A fitted model's guesses (not simulated directly):

Task: estimate the ML-DFT (r2SCAN) result for Mg2MnTeN4 (space group Pmn21, No. 31).
Answer: hole Fröhlich coupling constant 1.6

Task: estimate the ML-r²SCAN+rVV10 and r²SCAN result for CaMgS2 (space group Cmcm).
Answer: hole Fröhlich coupling constant 2.3

Q: What does ML-DFT (r2SCAN) give for Ra14CaTe7Pb7O43 (space group P-1)?
A: The hole Fröhlich coupling constant is 4.

Q: What does ML-DFT (r2SCAN) give for Sr3AlN3 (space group P4/mmm, No. 123)?
A: The hole Fröhlich coupling constant is 2.5.

Q: What does ML-r²SCAN+rVV10 and r²SCAN give for ZnSiS3 (space group Pma2, No. 28)?
A: The hole Fröhlich coupling constant is 1.5.

Q: What does ML-DFT (r2SCAN) give for Na5Tb4Si4O16F (space group I-4, No. 82)?
A: The hole Fröhlich coupling constant is 12.

Q: What does ML-r²SCAN+rVV10 and r²SCAN give for Sc2ZnO4 (space group C2/m, No. 12)?
A: The hole Fröhlich coupling constant is 4.

Q: What does ML-DFT (r2SCAN) give for CsSO2F (cesium fluorosulfinate) (space group Pnma, No. 62)?
A: The hole Fröhlich coupling constant is 18.

Task: estimate the ML-r²SCAN+rVV10 and r²SCAN result for Cs3Tb2Br9 (space group R-3c).
Answer: hole Fröhlich coupling constant 7

Q: What does ML-DFT (r2SCAN) give for Y2(CO2)3 (space group C2/m)?
A: The hole Fröhlich coupling constant is 7.

Task: estimate the ML-r²SCAN+rVV10 and r²SCAN result for Cs2Ba3Cu2Sb2S10 (space group C2/m, No. 12).
Answer: hole Fröhlich coupling constant 5

Q: What does ML-DFT (r2SCAN) give for LaAgSe2 (space group P21/c, No. 14)?
A: The hole Fröhlich coupling constant is 1.1.